# Approximate values from a learned model

We ran ML-HSE on In₂O(AsO₄) [P-1, triclinic] and found that its predicted energy band gap is 2.88 eV.
When TlAg47S24 [Amm2] is calculated with ML-HSE, the predicted energy band gap is 1.45 eV.
When Ba9Ra3Na4Sb4O24 [R-3c] is calculated with ML-HSE, the predicted energy band gap is 4.40 eV.
We ran ML-HSE on barium selenite [R3c, rhombohedral] and found that its predicted energy band gap is 4.93 eV.
We ran ML-HSE on Ir₂ZnCu₉ [P4/mmm, tetragonal] and found that its predicted energy band gap is 0.00 eV.
When MgWON₂ [P1, triclinic] is calculated with ML-HSE, the predicted energy band gap is 2.01 eV.
We ran ML-HSE on SrLi₄CaBr₈ [Pnma, orthorhombic] and found that its predicted energy band gap is 5.94 eV.
We ran ML-HSE on Ta₆W₃S₁₆ [C2, monoclinic] and found that its predicted energy band gap is 0.57 eV.
We ran ML-HSE on Cs3AgS2 [R-3c] and found that its predicted energy band gap is 3.10 eV.
We ran ML-G0W0 with spin-orbit coupling on Ge2OS [P21/m] and found that its predicted energy band gap is 2.31 eV.
We ran ML-HSE on RuS₆Cl₃ [P1, triclinic] and found that its predicted energy band gap is 2.07 eV.
When Fr₆ThCu₂I₁₁Br [C2/m, monoclinic] is calculated with ML-HSE, the predicted energy band gap is 3.12 eV.
When GaZr₂SbO₈ [P2/m, monoclinic] is calculated with ML-DD-r2SCANH with spin-orbit coupling, the predicted energy band gap is 4.98 eV.
When TlMg₂I₅ [Cmcm, orthorhombic] is calculated with ML-HSE, the predicted energy band gap is 3.60 eV.
When U₃CoTe₉Pt₂ [P-3m1, trigonal] is calculated with ML-HSE, the predicted energy band gap is 0.00 eV.
We ran ML-HSE on Ba3H2Si2O6 [Pmn21] and found that its predicted energy band gap is 6.10 eV.
When La₃₆W₅MoO₇₂ [P-1, triclinic] is calculated with ML-HSE, the predicted energy band gap is 3.90 eV.
When Y₅Th₃Sb₂As₆ [Fm-3m, cubic] is calculated with ML-HSE, the predicted energy band gap is 0.00 eV.
When Na₂ZnMnO₄ [Pc, monoclinic] is calculated with ML-DD-r2SCANH with spin-orbit coupling, the predicted energy band gap is 4.33 eV.
When Zn₂Ga₂In₂As₄OTe [P3m1, trigonal] is calculated with ML-HSE, the predicted energy band gap is 0.19 eV.
We ran ML-HSE on LiPb₂BiO₄ [Pmmn, orthorhombic] and found that its predicted energy band gap is 2.57 eV.
We ran ML-HSE on Sr₃GeS₄ [Pmn2₁, orthorhombic] and found that its predicted energy band gap is 2.80 eV.
When Sn₆S₈Te [R-3, rhombohedral] is calculated with ML-HSE, the predicted energy band gap is 0.22 eV.
When AlSi35Fe36 [P3m1] is calculated with ML-HSE, the predicted energy band gap is 0.00 eV.